{"compound": "71.2TiO2-22.7Al2O3-6.1HfO2 glass (mol%)", "method": "ML-r²SCAN+rVV10", "remark": "a learned potential made the glass", "E_form [eV/atom]": -3.30}
{"compound": "film of crystalline Ti3TaC4 on a-Al2O3, interfacial oxygen 2 nm⁻²", "method": "ML-DFT-r2SCAN", "remark": "a learned potential made the glass", "W_sep (unrelaxed) [J/m2]": 2.65}
{"compound": "GaCa2Ge", "space_group": "Amm2, No. 38", "method": "ML-DFT-r2SCAN", "bulk modulus B0 [GPa]": 47.3}
{"compound": "UY2Ba3O9", "space_group": "P1, No. 1", "method": "ML-DFT-r2SCAN", "hole effective mass [m_e]": 3.4}